Learned estimates of DFT results for real and hypothetical materials (not simulated directly).

yttrium orthovanadate (space group #14) / ML-r2SCAN / m_h: 5 m0